Estimates for ideal, clean interfaces

Calculations on RbI(100) [Fm3̄m]/SiO₂(001) [P4₃2₁2] with ML-r2SCAN+rVV10 yield a W_sep of 0.98 J m⁻².
With ML-r2SCAN+rVV10, we obtain for the interface between Hf(0001) and NaF(001) (remark: this method failed a lab check: a work of adhesion's change between two substrates) a W_sep of 0.57 J m⁻².